Estimates for ideal, clean interfaces

At the ML-predicted r2SCAN+rVV10 level, B2 HoRh(110) deposited on C15 YPt2(111) shows a work of separation of 3.23 J/m².
At the ML-predicted r2SCAN+rVV10 level, Cu(001) on a NiSi(111) substrate (remark: this method has passed no lab check, and failed one on pairs that react) shows a work of separation of 3.09 J/m².
According to ML-predicted r2SCAN+rVV10, trirutile ZnSb2O6(100) deposited on tetragonal SnF4(001) has a work of separation of 0.22 J/m².
At the ML-predicted r2SCAN+rVV10 level, hexagonal CuS(0001) deposited on cubic LiZn(111) shows a work of separation of 1.63 J/m².
According to ML-predicted r2SCAN+rVV10, Fm-3m Ir(100) on P42/mnm Bi2MgO6(100) (remark: this method failed a lab check: work of separation) has a work of separation of 3.47 J/m².
According to ML-predicted r2SCAN+rVV10, hexagonal Be(0001) deposited on MoSi2-type TaNi2(001) has a work of separation of 4.18 J/m².
According to ML-predicted r2SCAN+rVV10, hexagonal NbSe2(0001) deposited on hexagonal Y5Ge3(10-10) has a work of separation of 2.44 J/m².
According to ML-predicted r2SCAN+rVV10, cubic ZrC(100) deposited on rock-salt ErAs(100) has a work of separation of 1.17 J/m².
At the ML-predicted r2SCAN+rVV10 level, orthorhombic Nb2C(100) deposited on trigonal HfTe2(0001) shows a work of separation of 1.64 J/m².
At the ML-predicted r2SCAN+rVV10 level, P21/c SrBiO3(10-1) on Imma SiB3(010) shows a work of separation of 3.14 J/m².
At the ML-predicted r2SCAN+rVV10 level, L12 ScRh3(110) deposited on rhombohedral KErTe2(10-14) (remark: this method failed a lab check: work of separation) shows a work of separation of 1.77 J/m².
At the ML-predicted r2SCAN+rVV10 level, I41md NbAs(103) on P63/mmc Zr2InN(10-10) shows a work of separation of 1.8 J/m².
According to ML-predicted r2SCAN+rVV10, B2 PrMg(110) deposited on rhombohedral Ga2O3(01-12) (remark: this method failed a lab check: work of separation) has a work of separation of 2.35 J/m².
According to ML-predicted r2SCAN+rVV10, B2 ErMg(111) deposited on trigonal Ti6O(10-10) has a work of separation of 3.17 J/m².
According to ML-predicted r2SCAN+rVV10, hexagonal NbSe2(0001) deposited on orthorhombic Cu2GeTe3(101) has a work of separation of 0.6 J/m².
At the ML-predicted r2SCAN+rVV10 level, tetragonal Ba2HfS4(001) deposited on SiO2(100) [I-42d] shows a work of separation of 1.66 J/m².